Estimates, from a fitted model

Columns: ML-estimated bandgap [electron volts]; ML-estimated incompressibility [GPa]; ML-estimated elastic modulus E [GPa]; ML-estimated Debye θ [kelvins]
Li2Cd0.97Hg0.03GeS4 3.10 47.1 48 299
monoclinic SiAgTeO6 [C2/c, No. 15] 1.86 101 120 400
LaTePdO 1.14 78 77 217
SnZr0.5Ti0.5Se3 0.74 32.3 45 195
CuAl0.46Y0.54O2 3.39 151 140 451
monoclinic La2MgSiO6 [P2_1/c, No. 14] 5.85 163 220 514
orthorhombic TiVAgO5 [Pna2_1, No. 33] 2.17 97 100 384
BaCu0.1Co0.9O3 1.10 91 110 331
RbEr2GeS7 2.76 37.3 52 244
Be0.2Ca0.8O 6.50 118 180 638
Na2MnGe2S0.9Se5.1 2.01 26.9 30 191
monoclinic Bi3I0.5Cl0.5O4 [C2/c, No. 15] 2.71 40.1 53 184
CeMg3Sb3 0.49 43.3 65 243
cubic Si0.046Ge0.2362N0.7087Ga0.009 [Fd-3m, No. 227] 3.77 126 200 624
KTi0.83W1.17O6 3.22 74 110 373
As0.59P0.41 0.18 30.5 55 254
Mn5Cl8 5.00 23.9 31 228
BaNa0.05SiN1.95 3.89 108 120 383
Sm1.6Nd0.4O3 4.81 145 160 381
FeZnMo2.95W0.05O8 [P63mc] 1.20 164 170 446
orthorhombic Na1.7GeAg0.3O3 [Cmc2_1, No. 36] 3.47 58 59 355
Tl9PW3O22 2.93 59 56 198
GdSm0.1Bi0.9O3 [Pnma] 3.05 96 120 306
Tb2Se0.6S2.4 2.38 77 90 277
K2Sn2I3Br3 2.14 14.5 18 125
Rb0.98K0.02GdTe2 2.29 27.9 41 169
In5TlO8 2.98 148 130 348
Sn0.8Ge0.2S 1.28 34.8 46 223
NaTaPdS4 1.13 34.5 38 201
LaFe2As3SO15 2.60 79 100 420
P3Se1.6Te0.4NO11 4.17 34.7 54 326
RbLa2Cu3Se5 1.63 46.4 61 219